Machine-learning estimates, not calculations

* HfO$_{2}$ [Pca2$_{1}$, No. 29], zirconium-iodine pair ($\mathrm{Zr_{Hf}}$–$\mathrm{I_{O}}$): ML-HSE E$_{b}$ ($\mathrm{I_{O}}$ (q = +3) + $\mathrm{Zr_{Hf}}$ (q = 0) → ($\mathrm{I_{O}}$-$\mathrm{Zr_{Hf}}$) (q = +3), positive means attraction) 0.11 eV